According to ML-r2SCAN+rVV10 with HSE06 band edges, CuZn(110) on BaSO4(001) (baryte structure) has an electron Schottky barrier of 4.19 eV.
According to ML-G0W0 with spin-orbit coupling, Cs₂Ba(SO₄)₂ [P1, #1] has a predicted energy band gap of 8.88 eV.
According to ML-r2SCAN+rVV10, Na₆MnSe₄ [P6₃mc, #186] (remark: without LO-TO splitting) has a highest phonon wavenumber at q = 0 (without LO–TO splitting) of 239 1/cm.
According to ML-r2SCAN+rVV10 with HSE06 band edges, C2/c Nb₂O₅(100) on P6̄m2 GaSe(0001) has a VBM of Nb₂O₅ relative to GaSe of -3.15 eV.
According to ML-r2SCAN+rVV10 with HSE06 band edges, V_In in NaZn₂InTe₄ [I4̄2m, #121] (remark: further charges may be stable) has a donor level (+/0) above E_v of 0.51 eV.
At the ML-r2SCAN level, BTe [Cmcm, #63] shows an optical dielectric constant calculated with r2SCAN of 8.5.
According to ML-PBEsol, the (213̄0) FrW₃S₆ surface [P6̄2m, #189] has a γ_surf of 0.68 J/m².
At the ML-r2SCAN+rVV10 with HSE06 band edges level, Tl(0001)/ZnF₂(110) shows an electron Schottky barrier of 0.62 eV.
According to ML-r2SCAN, LaAsF₆ [P3̄1c, #163] has an electron effective mass m* of 7.6 m_e.
At the ML-r2SCAN level, SrIr₃Si₂ [P6/mmm, #191] shows a predicted energy band gap of 0.00 eV.
At the ML-r2SCAN, quasi-harmonic to first order level, K₆BaO₄ [C2/c, #15] shows a direction-averaged linear expansion coefficient α_L(300 K) computed with the r2SCAN functional of 24.1 ppm/°C.
According to ML-r2SCAN, TaBiP2O9 [Cm] has an electron effective mass m* of 1.77 m_e.
According to ML-r2SCAN, SrSO4 [Cmcm] has an electron effective mass m* of 0.51 m_e.
At the ML-HSE06 level, Cl_Te in Cd₂TeSe [I4̄2d, #122] (remark: further charges may be stable) shows a donor level (+/0) above E_v of 1.48 eV.
At the ML-r2SCAN+rVV10 with HSE06 band edges level, F4̄3m YPtSb(100) on F4̄3m SiC(110) shows a VBM of YPtSb relative to SiC of 1.83 eV.
At the ML-r2SCAN+rVV10 level, Sr3CeTh3MgP8 [P21/c] shows a B_0 of 72 GPa.
At the ML-r2SCAN+rVV10 with HSE06 band edges level, a Fm3̄m TiN(100)/Imma Zn₂SnO₄(010) [spinel (110)] stack (remark: this method failed a lab check) shows an electron Schottky barrier of -0.01 eV.
At the ML-r2SCAN+rVV10 with HSE06 band edges level, I4̄2d CuBSe₂(110) on Fd3̄m Si(100), lattice match 3 shows a VBM of CuBSe₂ relative to Si of -0.31 eV.
At the ML-r2SCAN, quasi-harmonic to first order level, Mg2ZrO4 [P21/c] shows a direction-averaged linear expansion coefficient α_L(300 K) computed with the r2SCAN functional of 10.3 ppm/°C.
At the ML-r2SCAN+rVV10 level, melt-quenched amorphous SiO₁.₈N₀.₁₄ (remark: a learned potential made the glass) shows a gravimetric density of 2.29 g/cm³.
According to ML-r2SCAN+rVV10, I4̄2d CuGaSe₂(101)/P4₂/mnm NiF₂(100) (remark: this method failed a lab check) has a W_sep of 0.54 J/m².
According to ML-r2SCAN, Sr10As2S7 [P21/c] has a B_0 of 44.2 GPa.
According to ML-r2SCAN+rVV10, Fm3̄m YN(100)/Fm3̄m CaF₂(110) (remark: this method failed a lab check) has a W_sep of 0.88 J/m².
At the ML-HSE06+SOC level, In₀.₃₁₂₅Al₀.₃₁₂₅Ga₀.₃₇₅As₀.₃₁₂₅Sb₀.₆₈₇₅/In₀.₈₁₂₅Al₀.₁₈₇₅As₀.₂₅P₀.₇₅ on GaSb(001) (remark: this method failed a lab check) shows a CBM of In₀.₈₁₂₅Al₀.₁₈₇₅As₀.₂₅P₀.₇₅ relative to In₀.₃₁₂₅Al₀.₃₁₂₅Ga₀.₃₇₅As₀.₃₁₂₅Sb₀.₆₈₇₅ of -0.26 eV.